Machine-learning estimates, not calculations

Calculations on a BaAg₅(0001)/Ni(111) stack with surrogate r2SCAN+rVV10 yield a work of interfacial separation of 2.53 J m-2. With surrogate r2SCAN+rVV10, we obtain for Cd(0001) on top of SiO₂(111) (α-cristobalite structure) (remark: this method failed a lab check: a work of adhesion's change between two substrates) a work of separation (WoS) of 0.38 J m-2. With surrogate r2SCAN+rVV10, we obtain for P4/mmm CuAu(001) on P42/nmc HgI2(001) (remark: this method failed a lab check: work of separation) a work of interfacial separation of 1.27 J m-2. Calculations on P63/mmc BN(0001) on P-3m1 SrMg2As2(0001) with surrogate r2SCAN+rVV10 yield a work of interfacial separation of 0.37 J m-2. Calculations on Fm-3m Pt(111) on Cmcm Sr3Sn2O7(100) with surrogate r2SCAN+rVV10 (remark: this method failed a lab check: work of separation) yield a work of interfacial separation of 1.08 J m-2. With surrogate r2SCAN+rVV10, we obtain for a Na(110)/cubic ZnS(110) stack (remark: this method failed a lab check: work of separation) a work of interfacial separation of 0.54 J m-2. With surrogate r2SCAN+rVV10, we obtain for Ni(111) on top of MoO₂(010) (tugarinovite structure) (remark: this method has passed no lab check, and failed one on pairs that react) a work of separation (WoS) of 1.85 J m-2. With surrogate r2SCAN+rVV10, we obtain for P6/mmm SrPd5(10-10) on Pm-3m TiTc(110) a work of interfacial separation of 4.28 J m-2.